# Estimates from a network trained on simulations for materials that may not exist

## SnMgSi4O10 (space group #130), neutral Si monovacancy, in the silicon-rich limit
ML-r2SCAN meta-GGA results
E_f: 10.45 eV

## Mg3VCoNi intermetallic (space group #216), neutral Mg monovacancy, in the magnesium-rich limit
ML-r2SCAN meta-GGA results
E_f: 1.25 eV

## sodium iron oxide (Na3Fe2O6) (space group #5), neutral Fe monovacancy, in the iron-rich limit
ML-r²SCAN+U results
E_f: 7.02 eV

## silver dysprosium palladium oxide (Ag2DyPdO6) (space group #14), neutral O monovacancy, in the oxygen-rich limit
ML-r2SCAN meta-GGA results
E_f: 1.16 eV

## Zr5Ir3 intermetallic (space group #193), neutral Ir monovacancy, in the iridium-rich limit
ML-r2SCAN meta-GGA results
E_f: 3.41 eV

## palladium hafnium selenide (PdHfSe2) (space group #156), neutral Se monovacancy, in the selenium-rich limit
ML-r²SCAN+rVV10 results
E_f: 2.42 eV

## Fe14Ga7Cr7ZrN8 (space group #123), neutral N monovacancy, in the nitrogen-rich limit
ML-r2SCAN meta-GGA results
E_f: 0.91 eV

## Ti3Al4Ga8Ni9 intermetallic (space group #166), neutral Ti monovacancy, in the titanium-rich limit
ML-r2SCAN meta-GGA results
E_f: 1.63 eV

## Ta3ZrN4O16 (space group #2), neutral O monovacancy, in the oxygen-rich limit
ML-r2SCAN meta-GGA results
E_f: 1.87 eV

## filled skutterudite Fe4ThP12, neutral P monovacancy, in the phosphorus-rich limit
ML-r2SCAN meta-GGA results
E_f: 3.24 eV

## Hf2SiN (space group #194), neutral N monovacancy, in the nitrogen-rich limit
ML-r²SCANh results
E_f: 3.94 eV

## MoTeO6 (space group #148), neutral O monovacancy, in the oxygen-rich limit
ML-HSE06 hybrid DFT results
E_f: 1.60 eV

## Pd3Mg7 intermetallic (space group #229), neutral Pd monovacancy, in the palladium-rich limit
ML-r2SCAN meta-GGA results
E_f: 2.08 eV

## La2Rh3Ga9 intermetallic (space group #15), neutral Ga monovacancy, in the gallium-rich limit
ML-r2SCAN meta-GGA results
E_f: 1.68 eV

## cobalt vanadium telluride (CoVTe4) (space group #10), neutral Te monovacancy, in the tellurium-rich limit
ML-r2SCAN meta-GGA results
E_f: 1.32 eV

## titanium tin oxide (Ti2Sn3O10) (space group #113), neutral O monovacancy, in the oxygen-rich limit
ML-r2SCAN meta-GGA results
E_f: 3.94 eV

## Ag2GeSnS4 (space group #121), neutral Ag monovacancy, in the silver-rich limit
ML-r2SCAN meta-GGA results
E_f: 0.44 eV

## Co2Mo3AsC (space group #227), neutral C monovacancy, in the carbon-rich limit
ML-r2SCAN meta-GGA results
E_f: 0.59 eV

## cobalt silicide (Co3Si4) (space group #62), neutral Co monovacancy, in the cobalt-rich limit
ML-r2SCAN meta-GGA results
E_f: 2.07 eV

## La4YPd15 intermetallic (space group #123), neutral Pd monovacancy, in the palladium-rich limit
ML-r2SCAN meta-GGA results
E_f: 0.91 eV

## barium manganese oxide (BaMn7O12) (space group #204), neutral Mn monovacancy, in the manganese-rich limit
ML-r²SCAN+U results
E_f: 5.00 eV

## Ce3MnGaS7 (space group P63), neutral S vacancy, S-rich
ML-r²SCAN+rVV10 results
E_f: 3.16 eV

## GaLiGe2N4 (space group #121), neutral Ge monovacancy, in the germanium-rich limit
ML-r2SCAN meta-GGA results
E_f: 7.42 eV

## hafnium ruthenium iridium oxide (Hf2RuIrO7) (space group #74), neutral O monovacancy, in the oxygen-rich limit
ML-r2SCAN meta-GGA results
E_f: 3.89 eV